Estimated by a model fitted to DFT

| Crystal | Symmetry | System | Method | Migration barrier [eV] |
|---|---|---|---|---|
| zirconia | P4₂/nmc, #137 | interstitial Fe (Feᵢ) diffusion, tetragonal, charge state +1 | surrogate r²SCAN | 1.89 |
| gallium phosphide | F4̄3m, #216 | vacancy-mediated Y diffusion on the Ga sublattice, zinc-blende, charge state -3 | ML-r²SCAN | 2.31 |
| hafnium silicate | I4₁/amd, #141 | interstitial Pd (Pdᵢ) diffusion, zircon-type, charge state +4 | estimated r²SCAN | 1.18 |
| magnesium oxide | Fm3̄m, #225 | interstitial B (Bᵢ) diffusion, rock-salt, charge state +1 | surrogate r²SCAN | 2.03 |
| SiO2 | P3221 | P migration by the interstitial mechanism, α-quartz, charge +3 | ML-estimated HSE06 | 1.13 |
| boron arsenide | F4̄3m, #216 | interstitial Mn (Mnᵢ) diffusion, zinc-blende, charge state 0 | surrogate HSE06 | 1.68 |
| lanthanum aluminate | R3̄c, #167 | interstitial vanadium diffusion, rhombohedral, charge state +2 | estimated r²SCAN | 1.95 |
| carbon | Fd3̄m, #227 | interstitial W (Wᵢ) diffusion, diamond-cubic, charge state +2 | ML-HSE06 | 2.97 |